Estimated by a model fitted to DFT

Within ML-r2SCAN+rVV10, V3B2 (201) (P4/mbm)/BiOI (001) (P4/nmm) (remark: this method failed a lab check: work of separation) is found to have an interfacial work of separation of 0.67 J/m^2.